Machine-learning estimates, not calculations

monoclinic hafnium oxide (space group P2₁/c, #14), C interstitial next to substitutional Mo on the Hf site by estimated HSE06 (remark: shallow levels aren't counted) → charge-state transition level (0/+) referenced to the VBM 3.11 eV